Output of a DFT surrogate for real and hypothetical materials

| Formula | Space group | System | Theory | Remark | Result |
|---|---|---|---|---|---|
| WZn3 | Pm-3m | - | ML-DFT-r2SCAN | - | resistivity ρ at 300 K 9.2 uOhm cm |
| amorphous Sb41Al33Y26 oxynitride with 15% N | - | - | an ML model of a learned potential | - | specific mass 4.65 g/cm³ |
| ZrMo3N4 | Pm-3m | - | ML-DFT-PBEsol | - | K0 315 GPa |
| CuGeLa3Se7 | P63 | V_{La} defect, optimal growth conditions for forming the defect | ML-r²SCAN+rVV10 with HSE06 band edges | further charges may be stable | formation energy (EF = Eg/2) 1.47 eV |
| NiGa2Se4 | P-42m | - | ML-DFT-r2SCAN | without LO-TO splitting | top zone-centre optical mode 278 cm^-1 |
| B4Mg3O | R3m | - | ML-DFT-r2SCAN | - | formation enthalpy -0.79 eV per atom |
| Fm-3m Cs2ZrCl6(111) on R-3c Al2O3(0001), fit 2 | - | - | ML-r²SCAN+rVV10 with HSE06 band edges | - | valence band offset ΔEv (positive if lower in the substrate) -1.02 eV |
| ordered Mg0.5Cd0.5Te | Pmc21 | - | ML-r²SCAN+rVV10 | - | predicted energy gap 2.05 eV |
| Pd | Fm-3m | Si in dilute solid solution | ML-DFT-r2SCAN | - | ΔH_sol (elemental solute reference) -1.83 eV |
| C12H12CdF2N2 | C2/c | - | ML-r²SCAN+rVV10 | - | modulus of rigidity 6.0 GPa |
| RbLiSi2O5 | P21 | (310) surface | ML-DFT-r2SCAN | - | surface energy per unit area 0.82 J/m² |
| Mn6InB9Ir3Rh2 | R-3 | (11-20) surface | ML-RPBE | - | OH adsorption energy using the revised PBE functional of Hammer, Hansen and Nørskov -0.70 eV |
| a-SiZrOxNy (Si:Zr = 53:47, O:N = 56:44) | - | - | ML-r²SCAN+rVV10 | a learned potential made the glass | gravimetric density 4.17 g/cm³ |
| Ag2GeTe3(110) slab | Cmc21 | from the bulk band edges | ML-DFT-HSE06 | - | ionization potential 5.29 eV |
| KLaMgTe3 | Cmcm | - | ML-GW (G0W0 from r²SCAN) | - | predicted energy gap 3.20 eV |
| Ca2CoMn2O12Ti3 | P-1 | - | ML-r²SCAN+U+rVV10 | - | formation enthalpy -2.86 eV per atom |
| F10Mn2O2Rb6Zr | I4/mmm | - | ML-r²SCAN+U and HSE06 | - | high-frequency dielectric constant 2.31 |
| a-SiO2/a-HfO2 (oxide layer: 75% Ti + 25% Po) | - | - | ML-DFT-r2SCAN | a learned potential made the glass; this method failed a lab check; the HfO2 is largely crystalline | ΔVT -0.568 V |
| a-HfSiO4 with an Al3Co overlayer, interfacial oxygen 4.5 nm⁻² | - | - | ML-DFT-r2SCAN | a learned potential made the glass; this method failed a lab check | effective work function 3.99 eV |
| GeRu | I41/amd | single Ge ↔ Ru site swap, charge: 0 | ML-DFT-r2SCAN | - | antisite pair formation energy (nearby sites) 3.19 eV |
| BiGa2Hg2SiTe9 | Pmc21 | - | ML-r²SCAN+rVV10 | - | predicted energy gap 0.12 eV |
| BaCo4O8Sr | P-31m | - | ML-DFT-r2SCAN | - | effective mass of holes 6.2 m₀ |
| Au4Hf(231) slab | I4/m | - | ML-DFT-r2SCAN | - | work function 4.77 eV |
| OsPt7Ru8Sc15V(0001) slab | R3m | - | ML-DFT-PBEsol | - | surface energy per unit area 2.06 J/m² |
| BaGaZn | P213 | - | ML-DFT-r2SCAN | - | resistivity ρ at 300 K 114 uOhm cm |
| Y0.5La0.5GaO3/LaScO3 heterostructure, pseudomorphic on PbSnO3(001) | - | - | an ML model of a dielectric-dependent hybrid with spin–orbit coupling | this method failed a lab check | conduction band offset ΔEc (positive if lower in the first layer) 0.74 eV |
| Pm-3m VTc(110) on P42/mnm TiO2(110) | - | - | ML-r²SCAN+rVV10 | this method failed a lab check | work of separation W_sep 2.16 J/m² |
| two-layer RbOCl slab | - | - | ML-r²SCAN+rVV10 | this method failed a lab check | ideal work of separation 0.237 J/m² |
| Cr(110) coating on CrB-structured VB(101) | - | - | ML-r²SCAN+rVV10 | this method failed a lab check | work of separation W_sep 4.51 J/m² |
| CaF5Sb(001) slab | Pbcm | from the bulk band edges | ML-DFT-HSE06 | - | ionization potential 7.87 eV |
| Ti0.69B0.31 amorphous alloy (mass density 2.021 g cm⁻³) | - | - | ML-r²SCAN+rVV10 | a learned potential made the glass | E 151 GPa |
| B8CeOs4Sr3 | Cmm2 | - | ML-DFT-r2SCAN | - | K0 124 GPa |